Estimates for ideal, clean interfaces

a film of orthorhombic Ti3B4(001) on hexagonal Ti(10-10) was studied in surrogate r²SCAN+rVV10, where its work of separation equals 3.9 J/m^2.
Within surrogate r²SCAN+rVV10, a film of hexagonal AlN(10-10) on tetragonal Na2HgO2(001) is found to have a work of separation of 1.06 J/m^2.